| formula | functional | remark | n-type Schottky barrier height [eV] |
|---|---|---|---|
| Zn (0001)/CdCl2 (0001) stack | ML-r2SCAN+rVV10 with HSE06 band edges | this method failed a lab check | 0.35 |
| Fm-3m NiSi2(110) on Fm-3m K2Pt(111) | ML-r2SCAN+rVV10 with HSE06 band edges | this method failed a lab check | 1.43 |
| P-62m Pd2Si(11-21) on P42/mnm MgTa2O6(101) | ML-r2SCAN+rVV10 with HSE06 band edges | this method failed a lab check | 0.87 |
| P63/mmc Mo2GaC(0001) on P-421m BaSe3(100) | ML-r2SCAN+rVV10 with HSE06 band edges | this method failed a lab check | 1.22 |
| NiSb (0001)/InGaAs2 (100) [zincblende (110)] stack | ML-r2SCAN+rVV10 with HSE06 band edges | this method failed a lab check | 0.15 |
| Fm-3m Pd(100) on Im-3 IrP3(100) | ML-r2SCAN+rVV10 with HSE06 band edges | this method failed a lab check | 1.11 |
| MoP (10-10)/AgAlSe2 (101) stack | ML-r2SCAN+rVV10 with HSE06 band edges | this method failed a lab check | 1.04 |
| CuAl2 (110)/PbF4 (001) stack | ML-r2SCAN+rVV10 with HSE06 band edges | this method failed a lab check | -0.10 |
| Pnma NiSi(001) on Fd-3m La2Hf2O7(110) | ML-r2SCAN+rVV10 with HSE06 band edges | this method failed a lab check | 1.83 |
| PtSi (101)/RbDyS2 (0001) stack | ML-r2SCAN+rVV10 with HSE06 band edges | this method failed a lab check; 4f levels left out | 2.95 |
| CuAl2 (101)/CaBr2 (110) stack | ML-r2SCAN+rVV10 with HSE06 band edges | this method failed a lab check | 2.43 |
| WN (10-12)/BaZrO3 (100) stack | ML-r2SCAN+rVV10 with HSE06 band edges | this method failed a lab check | 1.14 |
| P-3m1 SiTe2(0001) on Fd-3m ZnGa2O4(110) | ML-r2SCAN+rVV10 with HSE06 band edges | this method failed a lab check | 1.04 |
| P63/mmc Ti3SiC2(10-12) on F-43m SiC(110) | ML-r2SCAN+rVV10 with HSE06 band edges | this method failed a lab check | 0.54 |
| HoTl (110)/Bi2Te3 (0001) stack | ML-r2SCAN+rVV10 with HSE06 band edges | this method failed a lab check; 4f levels left out | -0.73 |
| Os (0001)/BaTe (100) stack | ML-r2SCAN+rVV10 with HSE06 band edges | this method failed a lab check | 0.27 |
| AuSn4 (010)/Ca2Ta2O7 (110) stack | ML-r2SCAN+rVV10 with HSE06 band edges | this method failed a lab check | 1.22 |
| MoSi2 (001)/SiSe2 (010) stack | ML-r2SCAN+rVV10 with HSE06 band edges | this method failed a lab check | 0.60 |
| W2B (101)/Mg2PdO3 (001) (Immm) stack | ML-r2SCAN+rVV10 with HSE06 band edges | this method failed a lab check | 0.73 |
| Ni (100)/CdZnTe2 (001) [zincblende (100)] stack | ML-r2SCAN+rVV10 with HSE06 band edges | this method failed a lab check | 0.91 |
| Ag2F (01-11)/PdF4 (100) stack | ML-r2SCAN+rVV10 with HSE06 band edges | this method failed a lab check | 0.97 |
| Ag2F (10-10)/Te2O5 (001) stack | ML-r2SCAN+rVV10 with HSE06 band edges | this method failed a lab check | 0.43 |
| TiN (100)/Ag2ZnSnS4 (001) stack | ML-r2SCAN+rVV10 with HSE06 band edges | this method failed a lab check | -0.11 |
| Hf (10-10)/LiF (100) stack | ML-r2SCAN+rVV10 with HSE06 band edges | this method failed a lab check | 4.34 |